## PdTiZr₉Ba in I4₁/amd
ML-r²SCAN results
Drude plasma energy ħΩ_p: 2.33 eV

## monolayer SnSe₂/NiAl(110) interface
ML-r2SCAN+rVV10 with HSE06 band edges results
remark: this method failed a lab check
φBn: 0.36 eV

## cubic V₃Sb(110)/trigonal PtSe₂(0001)
ML-r2SCAN+rVV10 results
remark: this method failed a lab check
work of separation: 3.26 J m-2

## Ga₂Zr₃Sr₉Se₁₈ in Imm2
ML-r²SCAN results
incompressibility: 43.0 GPa

## junction between Cd₀.₆₈₇₅Zn₀.₃₁₂₅Se and Mg₀.₆₂₅Cd₀.₃₇₅Se, coherently strained to (001)-oriented In₀.₆₈₇₅Al₀.₃₁₂₅As
ML-HSE06 + SOC results
remark: this method failed a lab check
electron barrier from Zn₀.₃₁₂₅Cd₀.₆₈₇₅Se into Cd₀.₃₇₅Mg₀.₆₂₅Se: 0.55 eV

## AgSiF5 in C2/c
ML-r²SCAN results
remark: without LO-TO splitting
maximum zone-center phonon frequency (no LO-TO splitting): 795 1/cm

## monoclinic Ga₄GeO₈(20-1) on top of rhombohedral RbTmO₂(0001), coincidence cell 4
ML-r2SCAN+rVV10 with HSE06 band edges results
remark: 4f levels left out
hole barrier from Ga₄GeO₈ into RbTmO₂: -3.73 eV

## monolayer GaS on Fe(110)
ML-r2SCAN+rVV10 with HSE06 band edges results
remark: this method failed a lab check
φBn: 0.74 eV

## Zr₈Te(11-20) surface in P-6m2
ML-r²SCAN results
vacuum work function: 3.45 eV

## AsMnP₂O₈(1 0 -1) surface in C2/m, from the bulk band edges
ML-r²SCAN results
E_vac − E_VBM: 8.35 eV

## TlRb₄Cs₄As₃ in C2
ML-r²SCAN results
elastic shear modulus: 5.2 GPa

## P4/mmm CoPt(001) on Fd-3m Ca2Nb2O7(110)
ML-r2SCAN+rVV10 with HSE06 band edges results
remark: this method failed a lab check
φBn: 0.67 eV